# A fitted model's guesses for real and hypothetical materials (not first-principles results)

ML-r2SCAN gives TaRu on Ge(110) a specific interface energy γ$_i$ of 0.38 J m-2.
ML-HSE06 gives Pt9 S2 Si4 in #84 a high-frequency relative permittivity of 12.4.
ML-r²SCAN with HSE06 band edges gives an Al monovacancy in Al6 Ba4 O13 in #186 (Δμ at the growth limit of lowest defect ΔH$_f$) (remark: further charges may be stable) an energy of defect formation with the Fermi level at the gap centre of 3.59 eV.
ML-r2SCAN gives barium monoferrite (BaFe$_2$O$_4$) in #36 (remark: without LO-TO splitting) a highest Γ-point phonon frequency of 766 cm^-1.